Within ML-r2SCAN+rVV10, hexagonal BN(0001) grown on Mo(110), coincidence cell 2 (remark: this method failed a lab check) is found to have a work of interfacial separation of 0.87 J/m².
InN(10-10) grown on TlI(001), coincidence cell 2 was studied in ML-r2SCAN+rVV10 (remark: this method failed a lab check), where its work of interfacial separation equals 0.85 J/m².
CaS(100) grown on Rh2S3(100) was studied in ML-r2SCAN+rVV10 (remark: this method failed a lab check), where its work of interfacial separation equals 0.84 J/m².
LaSb(100) grown on Cu(110), coincidence cell 2 was studied in ML-r2SCAN+rVV10 (remark: this method failed a lab check), where its work of interfacial separation equals 1.73 J/m².
Within ML-r2SCAN+rVV10, TiO2(100) (P42/mnm) grown on Al5C3N(0001) (remark: this method failed a lab check) is found to have a work of interfacial separation of 0.81 J/m².
Within ML-r2SCAN+rVV10, RuO2(100) grown on hexagonal WP2(0001), coincidence cell 3 (remark: this method failed a lab check) is found to have a work of interfacial separation of 2.63 J/m².
Within ML-r2SCAN+rVV10, Fe2B(101) grown on GdScO3(001) (remark: this method failed a lab check) is found to have a work of interfacial separation of 1.99 J/m².
TiSi2(010) (Cmcm) grown on HfS2(0001) was studied in ML-r2SCAN+rVV10 (remark: this method failed a lab check), where its work of interfacial separation equals 1.24 J/m².
Within ML-r2SCAN+rVV10, P213 PdGa(100) on F-43m AlP(110) (remark: this method failed a lab check) is found to have a work of interfacial separation of 1.25 J/m².
Within ML-r2SCAN+rVV10, Im-3m Li(110) on Pnma YCuS2(100) (remark: this method failed a lab check) is found to have a work of interfacial separation of 1.03 J/m².
trigonal La2O3(0001) grown on Cu2ZnSiS4(010) was studied in ML-r2SCAN+rVV10 (remark: this method failed a lab check), where its work of interfacial separation equals 0.75 J/m².
I4/mmm In(110) on Pa-3 FeS2(100) was studied in ML-r2SCAN+rVV10 (remark: this method failed a lab check), where its work of interfacial separation equals 1.03 J/m².
NiGe(101) grown on Mo2N(101), coincidence cell 4 was studied in ML-r2SCAN+rVV10 (remark: this method failed a lab check), where its work of interfacial separation equals 4.11 J/m².
I41md NbP(101) on Pnma SrV2O6(001) was studied in ML-r2SCAN+rVV10 (remark: this method failed a lab check), where its work of interfacial separation equals 1.46 J/m².
MoB2(10-14) grown on Rh(111) was studied in ML-r2SCAN+rVV10 (remark: this method failed a lab check), where its work of interfacial separation equals 4.53 J/m².
P63mc AlN(11-20) on Fm-3m CsH(100) was studied in ML-r2SCAN+rVV10 (remark: this method failed a lab check), where its work of interfacial separation equals 0.91 J/m².
Cu3Sn(100) grown on BaTe(100) was studied in ML-r2SCAN+rVV10 (remark: this method failed a lab check), where its work of interfacial separation equals 0.68 J/m².
Co2Si(100) grown on AlN(10-10) was studied in ML-r2SCAN+rVV10 (remark: this method failed a lab check), where its work of interfacial separation equals 2.97 J/m².
Cr2AlC(10-10) grown on YPO4(100), coincidence cell 2 was studied in ML-r2SCAN+rVV10 (remark: this method failed a lab check), where its work of interfacial separation equals 0.66 J/m².
Within ML-r2SCAN+rVV10, ScSe(100) grown on Y3TaO7(100) (remark: this method failed a lab check) is found to have a work of interfacial separation of 1.06 J/m².
Within ML-r2SCAN+rVV10, TiAlN2(110) [rock salt (100)] grown on SrO(100) (remark: this method failed a lab check) is found to have a work of interfacial separation of 0.89 J/m².
Mo(110) grown on Ru(0001) was studied in ML-r2SCAN+rVV10 (remark: this method failed a lab check), where its work of interfacial separation equals 5.94 J/m².
P4/nmm LaOF(001) on R-3m Ba3V2O8(01-12), fit 2 was studied in ML-r2SCAN+rVV10 (remark: this method failed a lab check), where its work of interfacial separation equals 1.11 J/m².
Within ML-r2SCAN+rVV10, Pd4Se(001) grown on Ca3PN(100), coincidence cell 2 (remark: this method failed a lab check) is found to have a work of interfacial separation of 2.29 J/m².